ML estimates for real and hypothetical materials (not first-principles results).

Ra₂AgScO₄ (space group P4/mmm); ML-r²SCAN; electron mass parallel to the c-axis: 1.47 mₑ
K₂PaCl₇ (space group C2/c); ML-r²SCAN; vibrational free energy at 100 K: 17.9 meV/atom
C₂₈H₃₄N₄ (space group P1̄); ML-r²SCAN+rVV10; E_coh: 4.82 eV per atom
La₆Hf₅Sn₅ (space group Cmcm); ML-r²SCAN; real part of the relative permittivity at 633 nm: 3.3